A machine-learned model estimated all of the following values to approximate the stated functional; they are not calculations or measurements. Some random noise has been added.

If you need the segregation energy per dopant atom for a single In atom replacing Si at the amorphous SrO/SiGe(001) interface (remark: an idealized interface; a learned potential made the glass), estimated r2SCAN gives about -0.4 eV.
The estimated r2SCAN segregation energy per dopant atom for an interface between NbGe2 (CrSi2 type) and Ge(110) containing interstitial Cr (remark: an idealized interface) is about -3.0 eV.
The estimated HSE06 pairing energy (isolated neutral defects minus neutral pair, positive if bound) for Si2N2O containing O at an interstitial site and B at an interstitial site as nearest neighbours is about 6.2 eV.
The estimated HSE06 defect binding energy (pair and separate parts all uncharged, positive means bound) for F at an interstitial site with the Ru-on-W substitution as its nearest neighbour in WS2 (P63/mmc) is 0.9 eV.
Property: bulk-to-interface segregation energy; system: In substituting for Ge at the Ge(111) face beneath a layer of Hf5Ge3 (remark: an idealized interface); estimated r2SCAN value: about -0.86 eV.
Question: For the N_i defect located at the Ge(111)/CuZn boundary (remark: an idealized interface), what is the segregation energy (negative when the best interface site is more stable than a site inside the semiconductor) in estimated r2SCAN? Answer: -1.4 eV.
